Machine-learning estimates, not calculations

With ML-r2SCAN+rVV10, we obtain for Nb₄N₅(100) on Rb₂SnCl₆(111) (remark: this method failed a lab check: work of separation) a work of separation W_sep of 1.52 J m-2. With ML-r2SCAN+rVV10, we obtain for Y(0001) deposited on V-terminated SrVO₃(001) (remark: this method has passed no lab check, and failed one on pairs that react) a work of separation W_sep of 3.37 J m-2. Calculations on ferroelectric orthorhombic HfO₂(100) on AgYTe₂(001) with ML-r2SCAN+rVV10 yield a work of separation W_sep of 0.75 J m-2. Calculations on F-43m ErNiSb(110) on Cc Cu2SiSe3(010) with ML-r2SCAN+rVV10 yield a work of separation W_sep of 1.48 J m-2. With ML-r2SCAN+rVV10, we obtain for Fm-3m Rh(111) on P3221 SiO2(10-11) (remark: this method failed a lab check: work of separation) a work of separation W_sep of 2.3 J m-2. With ML-r2SCAN+rVV10, we obtain for La(001) on CaWO4(001) (scheelite structure) (remark: this method failed a lab check: a work of adhesion's change between two substrates) a work of separation W_sep of 1.17 J m-2. Calculations on MnPt(001) on Pt₂Si(101) with ML-r2SCAN+rVV10 yield a work of separation W_sep of 3.4 J m-2. With ML-r2SCAN+rVV10, we obtain for P4/mmm FePt(101) on Cmcm BaPd(010) a work of separation W_sep of 1.64 J m-2. With ML-r2SCAN+rVV10, we obtain for Nb₃S₄(112̄0) on In(101) a work of separation W_sep of 0.91 J m-2. With ML-r2SCAN+rVV10, we obtain for Rb₂ZnCl₄(010) on RbTbS₂(101̄4) a work of separation W_sep of 0.34 J m-2. Calculations on Cr(110) deposited on B-terminated MgB₂(101̄4) with ML-r2SCAN+rVV10 (remark: this method has passed no lab check, and failed one on pairs that react) yield a work of separation W_sep of 3.03 J m-2. Calculations on Ta(100) on GeS(001) with ML-r2SCAN+rVV10 (remark: this method failed a lab check: work of separation) yield a work of separation W_sep of 2.97 J m-2. Calculations on P63/mmc Hf(10-11) on Fm-3m Li2O(111) with ML-r2SCAN+rVV10 (remark: this method failed a lab check: work of separation) yield a work of separation W_sep of 1.24 J m-2. With ML-r2SCAN+rVV10, we obtain for TaB₂(101̄1) on Ba₂BiSbO₆(112̄0) (remark: this method failed a lab check: work of separation) a work of separation W_sep of 1.76 J m-2. Calculations on YAg(110) on PbSb₂O₆(101̄2) with ML-r2SCAN+rVV10 (remark: this method failed a lab check: work of separation) yield a work of separation W_sep of 3.96 J m-2. With ML-r2SCAN+rVV10, we obtain for Cu₂CdSiSe₄(010) on ZrSe₂(0001) a work of separation W_sep of 0.26 J m-2. With ML-r2SCAN+rVV10, we obtain for BiTaO₄(110) on SrZnO₂(101) a work of separation W_sep of 1.25 J m-2. Calculations on Ta₂Ni(110) on FePt(001) with ML-r2SCAN+rVV10 yield a work of separation W_sep of 5.87 J m-2. With ML-r2SCAN+rVV10, we obtain for HoRh(110) on TaNi₂(112) a work of separation W_sep of 3.48 J m-2. With ML-r2SCAN+rVV10, we obtain for P6/mmm CoSn(20-21) on P-31c Ti3O(10-10) a work of separation W_sep of 3.14 J m-2. With ML-r2SCAN+rVV10, we obtain for SnS(100) on CaIn₂P₂(101̄0) a work of separation W_sep of 0.46 J m-2. With ML-r2SCAN+rVV10, we obtain for YOF(0001) on RuP₂(010) a work of separation W_sep of 0.41 J m-2. Calculations on WP₂(010) on CuAu(101) with ML-r2SCAN+rVV10 yield a work of separation W_sep of 1.75 J m-2. Calculations on Sr(0001) on Fe₃Al₂Si₄(010) with ML-r2SCAN+rVV10 yield a work of separation W_sep of 2.05 J m-2. Calculations on tetragonal MoO₂(100) on Pt(100) with ML-r2SCAN+rVV10 yield a work of separation W_sep of 1.92 J m-2. Calculations on TaS₂(0001) on Cs(111) with ML-r2SCAN+rVV10 yield a work of separation W_sep of 1.33 J m-2. Calculations on NbO(100) on Ag(100) with ML-r2SCAN+rVV10 yield a work of separation W_sep of 2.53 J m-2. Calculations on Sr₂Nb₅O₉(001) on cubic C(100) with ML-r2SCAN+rVV10 (remark: this method failed a lab check: work of separation) yield a work of separation W_sep of 3.28 J m-2. Calculations on Pnma TlAgTe(100) on R-3c InF3(10-14) with ML-r2SCAN+rVV10 yield a work of separation W_sep of 0.73 J m-2. Calculations on PdGe(011) on Nb(110) with ML-r2SCAN+rVV10 yield a work of separation W_sep of 3.27 J m-2. With ML-r2SCAN+rVV10, we obtain for NdS(100) on Sr₂Nb₅O₉(001) a work of separation W_sep of 2 J m-2. Calculations on P-3m1 CaMg2As2(10-11) on R-3m RbNdSe2(10-11) with ML-r2SCAN+rVV10 yield a work of separation W_sep of 0.61 J m-2.